Estimates, from a fitted model

For each compound: ML-estimated ΔH_f [eV atom⁻¹]; ML-estimated Young's modulus [GPa]; ML-estimated volume per atom [Å³/atom]
CrCo$_{5}$O$_{8}$ is -1.46, 138, 10.5
Amm2 SrP$_{6}$Te$_{16}$ is -0.11, 24.3, 32
CoAl$_{2}$ is -0.40, 202, 13.7
HfAl$_{2.09}$Zn$_{0.91}$ is -0.44, 189, 16.8
La$_{3}$CoHoS$_{7}$ is -2.10, 80, 22
Ca$_{3}$In$_{2}$O$_{6}$ is -2.62, 128, 14.0
calcium arsenide is -1.28, 61, 28
NdSb$_{4}$HO$_{7}$ is -1.82, 63, 16.0